crystal  space group  method  result
YThCo₂  P3̄m1  ML-r²SCAN  real dielectric function ε1(633 nm) 0.6
K₆SeCl₄  P4/mnc  ML-r²SCAN+rVV10  Pugh ratio (K/G) 1.76